# Machine-learning estimates

Al1 Cu2 O4 Sc1 [P2$_{1}$/m]; ML-DFT (r2SCAN); predicted bandgap energy: 2.12 eV